film of LiC(101) [Immm] on SrMg₂Sb₂(0001) [P-3m1] by ML-r²SCAN+rVV10 with HSE06 band edges → VBO (LiC relative to SrMg₂Sb₂) -3.54 eV
Rh(100)–ML MoSSe (Se side down) interface by ML-r²SCAN+rVV10 → work of separation without relaxation 1.57 J m-2
melt-quenched amorphous Se-As-Sn (28 at.% As and 9 at.% Sn, balance Se) by ML-r²SCAN+rVV10 (remark: a learned potential made the glass) → Young modulus 16.0 GPa
Rh₃Si(010) slab (Cmcm) by ML-RPBE → RPBE ΔE_ads(*S) -1.54 eV